Values estimated by a neural network for known or invented materials.

We ran ML-r2SCAN+U on FeSb3O6 in No. 98 and found that its enthalpy of formation is -1.44 eV atom⁻¹.
When CaPdGaSn in R3m is calculated with ML-DFT (r2SCAN), the enthalpy of formation is -0.66 eV atom⁻¹.
We ran ML-r2SCAN+rVV10 on Ba3Al2Bi4 in C2/c and found that its enthalpy of formation is -0.78 eV atom⁻¹.
We ran ML-DFT (r2SCAN) on ordered MgTe0.8Se0.2 in No. 139 and found that its enthalpy of formation is -1.09 eV atom⁻¹.
When scandium monoxide in No. 123 is calculated with ML-DFT (r2SCAN), the enthalpy of formation is -3.04 eV atom⁻¹.
When Mg3B4O in P-3m1 is calculated with ML-DFT (r2SCAN), the enthalpy of formation is -0.82 eV atom⁻¹.
We ran ML-DFT (r2SCAN) on Ba3Ta4O12 in Im-3m and found that its enthalpy of formation is -3.23 eV atom⁻¹.
When Nb6MoRu5 in No. 71 is calculated with ML-DFT (r2SCAN), the enthalpy of formation is -0.26 eV atom⁻¹.